tetragonal LiIO3, (210) face / ML-r2SCAN / IP: 7.16 eV
Ga (space group I4/mmm), dilute Cu solute / ML-r2SCAN / enthalpy of solution from the pure element: 0.25 eV
CaHfO (space group Pmmn), (110) surface / ML-r2SCAN / DFT-r2SCAN OOH adsorption energy: 1.27 eV
Mg4Zn4Ga2Cu21 (space group C2/m) / ML-r2SCAN / heat of formation: -0.07 eV/atom
KBiP2S6 (space group P-43n) / ML-r²SCAN and r²SCAN+rVV10 / electronic dielectric constant: 5.51
SrMgBiH (space group P-3m1) / ML-G0W0 with spin-orbit coupling / predicted energy gap: 1.59 eV
Rb5Se2Cl (space group P4/ncc) / ML-r²SCAN+rVV10 / hole effective mass: 6.3 mₑ
CaY2O4 (space group Fd-3m) / ML-r²SCAN+rVV10 / predicted energy gap: 4.70 eV
monolayer BiOCl on Ti3C2Cl2 / ML-r²SCAN+rVV10 / unrelaxed work of adhesion: 0.21 J m⁻²
Gd5Si4Al (space group P4/mmm) / ML-r2SCAN / shear modulus: 48.0 GPa
glassy Sn31S33Ga36 / ML-r²SCAN with HSE06's shift (remark: a learned potential made the glass; this method failed a lab check) / predicted Tauc gap energy ET: 0.58 eV
glassy 38.1La2O3-31.4Al2O3-30.5SiO2 (mol%) / an ML model of a learned potential / dens.: 4.56 g/cm³